Estimated by a model fitted to DFT

At the ML-estimated DFT-HSE06 level, the Ga_Mo–N_S complex in 2H-molybdenum disulfide shows a binding energy (positive if they attract) (between neutral defects) of 0.35 eV.
According to surrogate DFT-HSE06, Sc on Hf's site next to interstitial Mn in HfO2 [Pca21] has a binding energy (positive if they attract) (Sc_Hf(-1) + Mn_i(+5) → Sc_Hf–Mn_i(+4)) of 1.5 eV.
At the ML-DFT-HSE06 level, the La_In–W_In complex in CuAu-I ordered In₀.₅Ga₀.₅As (ordered mixed crystal) shows a binding energy (positive if they attract) (Fermi level at the conduction band's bottom) of 0.15 eV.
According to ML-DFT-HSE06, the Li_In–Ta_Ga complex in IGZO [#10] (ordered mixed crystal) has a binding energy (positive if they attract) (Li_In(-2) + Ta_Ga(+2) → Li_In–Ta_Ga(0)) of 1.44 eV.
At the surrogate DFT-HSE06 level, the Sb_C–V_C complex in 4H-silicon carbide shows a binding energy (positive if they attract) (between neutral defects) of 2.86 eV.
According to ML-predicted DFT-HSE06, Ga on Si's site next to In on Ge's site in zinc-blende SiGe [F-43m] (an ordered alloy) has a binding energy (positive if they attract) (Fermi level at mid-gap) of -0.54 eV.
At the ML-predicted DFT-HSE06 level, the Ga_P–O_P complex in zinc-blende indium phosphide shows a binding energy (positive if they attract) (Ga_P(+1) + O_P(+1) → Ga_P–O_P(+2)) of 0.19 eV.
At the ML-estimated DFT-HSE06 level, the Ba_Al–Sr_Al complex in α-alumina shows a binding energy (positive if they attract) (Ba_Al(+1) + Sr_Al(0) → Ba_Al–Sr_Al(+1)) of 1.24 eV.
According to ML-DFT-HSE06, the As_N–Mg_Si complex in β-silicon nitride has a binding energy (positive if they attract) (between neutral defects) of 3.15 eV.
At the ML-DFT-HSE06 level, a pair made of substitutional H and interstitial vanadium in silicon-I shows a binding energy (positive if they attract) (H_Si(-1) + vanadium_i(+1) → H_Si–vanadium_i(0)) of 1.68 eV.
According to ML-estimated DFT-HSE06, F on O's site next to Li on Si's site in ZrSiO4 [I41/amd] has a binding energy (positive if they attract) (Fermi level at the valence band's top) of 0.99 eV.
At the ML-predicted DFT-HSE06 level, Ca on Si's site next to interstitial N in alpha-quartz SiO2 [P3221] shows a binding energy (positive if they attract) (Ca_Si(-2) + N_i(-1) → Ca_Si–N_i(-3)) of -1.29 eV.
According to ML-predicted DFT-HSE06, Br on Se's site next to W on Zn's site in zinc-blende ZnSe [F-43m] has a binding energy (positive if they attract) (Br_Se(+1) + W_Zn(+1) → Br_Se–W_Zn(+2)) of -0.23 eV.
At the ML-DFT-HSE06 level, the S_N–Feᵢ complex in boron nitride [#216] shows a binding energy (positive if they attract) (Fermi level at the conduction band's bottom) of 1.36 eV.
According to ML-estimated DFT-HSE06, the Ga_N–Sc_Al complex in w-aluminum nitride has a binding energy (positive if they attract) (Ga_N(+3) + Sc_Al(0) → Ga_N–Sc_Al(+3)) of 0.61 eV.
According to ML-predicted DFT-HSE06, Al on Ti's site next to As on O's site in rutile TiO2 [P42/mnm] has a binding energy (positive if they attract) (between neutral defects) of 2.12 eV.
At the estimated DFT-HSE06 level, the V_S–Kᵢ complex in zinc-blende ZnS [#216] shows a binding energy (positive if they attract) (Fermi level at the conduction band's bottom) of 1.62 eV.
According to estimated DFT-HSE06, the Cuᵢ–Oᵢ complex in monoclinic zirconia has a binding energy (positive if they attract) (between neutral defects) of 3.41 eV.
According to estimated DFT-HSE06, the Sb_Ge–Naᵢ complex in alpha-germanium has a binding energy (positive if they attract) (between neutral defects) of -0.03 eV.
According to surrogate DFT-HSE06, Cl on Sb's site next to F on Sb's site in zinc-blende GaSb [F-43m] has a binding energy (positive if they attract) (Cl_Sb(0) + F_Sb(-1) → Cl_Sb–F_Sb(-1)) of 1 eV.
According to surrogate DFT-HSE06, P on La's site next to a vacancy of O in hexagonal La2O3 [P-3m1] has a binding energy (positive if they attract) (P_La(-3) + v_O(0) → P_La–v_O(-3)) of 0.89 eV.
According to estimated DFT-HSE06, the N_Ga–Niᵢ complex in wurtzite gallium nitride [#186] has a binding energy (positive if they attract) (N_Ga(0) + Ni_i(0) → N_Ga–Ni_i(0)) of 2.02 eV.
At the ML-DFT-HSE06 level, the Ca_W–P_S complex in 2H-tungsten disulfide [#194] shows a binding energy (positive if they attract) (Ca_W(0) + P_S(-1) → Ca_W–P_S(-1)) of 0.64 eV.
According to surrogate DFT-HSE06, interstitial Li next to interstitial N in zinc-blende AlAs [F-43m] has a binding energy (positive if they attract) (Li_i(+1) + N_i(+1) → Li_i–N_i(+2)) of -0.04 eV.
According to ML-estimated DFT-HSE06, the N_O–Coᵢ complex in cuprous oxide [#224] has a binding energy (positive if they attract) (between neutral defects) of 1.85 eV.
According to estimated DFT-HSE06, the Cl_O–Fᵢ complex in quartz-type germanium dioxide has a binding energy (positive if they attract) (Cl_O(+1) + F_i(-1) → Cl_O–F_i(0)) of 1.58 eV.
At the ML-DFT-HSE06 level, the V_As–Liᵢ complex in cubic gallium arsenide shows a binding energy (positive if they attract) (v_As(+1) + Li_i(+1) → v_As–Li_i(+2)) of 0.24 eV.
According to estimated DFT-HSE06, the Mg_Sn–Nb_Sn complex in rutile tin dioxide has a binding energy (positive if they attract) (between neutral defects) of 2.91 eV.
According to ML-estimated DFT-HSE06, Hf on C's site next to Sn on C's site in C [Fd-3m] has a binding energy (positive if they attract) (Hf_C(+1) + Sn_C(0) + h⁺ → Hf_C–Sn_C(+2)) of 1.39 eV.
At the surrogate DFT-HSE06 level, the Cu_Zn–P_Zn complex in zincite (zinc oxide) shows a binding energy (positive if they attract) (between neutral defects) of 0.76 eV.
At the estimated DFT-HSE06 level, the C_O–Zr_Y complex in cubic yttrium oxide shows a binding energy (positive if they attract) (Fermi level at mid-gap) of 0.27 eV.
At the ML-predicted DFT-HSE06 level, interstitial Cl next to interstitial Cl in wurtzite BeO [P63mc] shows a binding energy (positive if they attract) (between neutral defects) of 1.81 eV.